Estimated by a model fitted to DFT

{"compound": "AlAs", "space_group": "F-43m", "system": "Sn in interstitial configuration with charge +4, zinc-blende", "method": "estimated r2SCAN", "activation energy for migration [eV]": 2.12}
{"compound": "TaC", "space_group": "Fm-3m", "system": "Lu_C with a neighbouring V_C, rock-salt", "method": "surrogate r2SCAN", "hopping barrier for long-range diffusion [eV]": 4.68}
{"compound": "W", "space_group": "Im-3m", "system": "B hopping via vacancies, bcc, on W's site, paired with a vacancy of W", "method": "ML-estimated r2SCAN", "kinetic barrier to long-range diffusion [eV]": 1.83}
{"compound": "HfO2", "space_group": "P21/c", "system": "migration of interstitial Mg, monoclinic, charge 0", "method": "ML-predicted HSE06", "migration barrier [eV]": 2.24}